amorphous 22Ta2O5–39BaO–24.4HfO2–14.6GeO2 (mol%)
functional: ML-r2SCAN with HSE06's shift
remark: a learned potential made the glass; this method failed a lab check
refractive index at 633 nm: 1.919

amorphous 59Al2O3-41Ga2O3 (mol%)
functional: ML-r2SCAN with HSE06's shift
remark: a learned potential made the glass; this method failed a lab check
refractive index at 633 nm: 1.761

amorphous 67.1TiO2–24.2Ta2O5–8.7ZrO2 (mol%)
functional: ML-r2SCAN with HSE06's shift
remark: a learned potential made the glass; this method failed a lab check
refractive index at 633 nm: 2.274

amorphous 42.9Al2O3–48.6SiO2–8.6ZrO2 (mol%)
functional: ML-r2SCAN with HSE06's shift
remark: a learned potential made the glass; this method failed a lab check
refractive index at 633 nm: 1.636

amorphous Co77B23 oxide
functional: ML-r2SCAN with HSE06's shift
remark: a learned potential made the glass; this method failed a lab check
refractive index at 633 nm: 1.973

amorphous 65SiO2–35CaO (mol%)
functional: ML-r2SCAN with HSE06's shift
remark: a learned potential made the glass; this method failed a lab check
refractive index at 633 nm: 1.588

amorphous 66Y2O3-30Al2O3-4Ga2O3 (mol%)
functional: ML-r2SCAN with HSE06's shift
remark: a learned potential made the glass; this method failed a lab check
refractive index at 633 nm: 1.898

a-Si0.94Pb0.06O1.484N0.304
functional: ML-r2SCAN with HSE06's shift
remark: a learned potential made the glass; this method failed a lab check
refractive index at 633 nm: 1.612

a-B44Si25H14Ni17 (2.239 g/cm3)
functional: ML-r2SCAN with HSE06's shift
remark: a learned potential made the glass; this method failed a lab check
refractive index at 633 nm: 3.20

amorphous 81HfO2-10PbO-9SnO2 (mol%)
functional: ML-r2SCAN with HSE06's shift
remark: a learned potential made the glass; this method failed a lab check
refractive index at 633 nm: 2.110

amorphous 46Ta2O5–54BaO (mol%)
functional: ML-r2SCAN with HSE06's shift
remark: a learned potential made the glass; this method failed a lab check
refractive index at 633 nm: 1.929

amorphous Sn80Al20 oxide
functional: ML-r2SCAN with HSE06's shift
remark: a learned potential made the glass; this method failed a lab check
refractive index at 633 nm: 2.015

amorphous Si85In9B6 oxide
functional: ML-r2SCAN with HSE06's shift
remark: a learned potential made the glass; this method failed a lab check
refractive index at 633 nm: 1.505

amorphous 88Ga2O3-12P2O5 (mol%)
functional: ML-r2SCAN with HSE06's shift
remark: a learned potential made the glass; this method failed a lab check
refractive index at 633 nm: 1.808

amorphous 68Al2O3–27Nb2O5–5Y2O3 (mol%)
functional: ML-r2SCAN with HSE06's shift
remark: a learned potential made the glass; this method failed a lab check
refractive index at 633 nm: 1.892

amorphous Zr40Ta41Mg19 oxynitride with 7% N
functional: ML-r2SCAN with HSE06's shift
remark: a learned potential made the glass; this method failed a lab check
refractive index at 633 nm: 2.153

amorphous 75.9TiO2–14.9Ga2O3–9.2SiO2 (mol%)
functional: ML-r2SCAN with HSE06's shift
remark: a learned potential made the glass; this method failed a lab check
refractive index at 633 nm: 2.187

a-La0.73Si0.27O0.718N0.611
functional: ML-r2SCAN with HSE06's shift
remark: a learned potential made the glass; this method failed a lab check
refractive index at 633 nm: 2.264

amorphous Ni72Bi28 oxide
functional: ML-r2SCAN with HSE06's shift
remark: a learned potential made the glass; this method failed a lab check
refractive index at 633 nm: 2.208

amorphous Zr58Ta31Nb11 oxide
functional: ML-r2SCAN with HSE06's shift
remark: a learned potential made the glass; this method failed a lab check
refractive index at 633 nm: 2.183

amorphous 83GeO2-9MgO-8ZrO2 (mol%)
functional: ML-r2SCAN with HSE06's shift
remark: a learned potential made the glass; this method failed a lab check
refractive index at 633 nm: 1.709

amorphous Hf47Ti37La8Al8 oxide
functional: ML-r2SCAN with HSE06's shift
remark: a learned potential made the glass; this method failed a lab check
refractive index at 633 nm: 2.165

amorphous 65SnO2-35TiO2 (mol%)
functional: ML-r2SCAN with HSE06's shift
remark: a learned potential made the glass; this method failed a lab check
refractive index at 633 nm: 2.148

amorphous 53.8Nb2O5–46.2ZrO2 (mol%)
functional: ML-r2SCAN with HSE06's shift
remark: a learned potential made the glass; this method failed a lab check
refractive index at 633 nm: 2.173

amorphous 46.2TiO2–44SiO2–9.9Nb2O5 (mol%)
functional: ML-r2SCAN with HSE06's shift
remark: a learned potential made the glass; this method failed a lab check
refractive index at 633 nm: 1.923

amorphous 72.4In2O3-17.2HfO2-10.3SiO2 (mol%)
functional: ML-r2SCAN with HSE06's shift
remark: a learned potential made the glass; this method failed a lab check
refractive index at 633 nm: 2.074

a-Si0.61B0.26Pb0.13O1.421N0.212
functional: ML-r2SCAN with HSE06's shift
remark: a learned potential made the glass; this method failed a lab check
refractive index at 633 nm: 1.648

amorphous Fe56Ge37Al7 oxynitride with 14% N
functional: ML-r2SCAN with HSE06's shift
remark: a learned potential made the glass; this method failed a lab check
refractive index at 633 nm: 1.962

amorphous Hf68In23W9 oxide
functional: ML-r2SCAN with HSE06's shift
remark: a learned potential made the glass; this method failed a lab check
refractive index at 633 nm: 2.082

amorphous Si89N11 at 2.456 g/cm³
functional: ML-r2SCAN with HSE06's shift
remark: a learned potential made the glass; this method failed a lab check
refractive index at 633 nm: 4.08

amorphous 42.9La2O3–35.7Al2O3–21.4ZnO (mol%)
functional: ML-r2SCAN with HSE06's shift
remark: a learned potential made the glass; this method failed a lab check
refractive index at 633 nm: 1.915

a-Si0.88B0.12O0.776N0.776
functional: ML-r2SCAN with HSE06's shift
remark: a learned potential made the glass; this method failed a lab check
refractive index at 633 nm: 1.750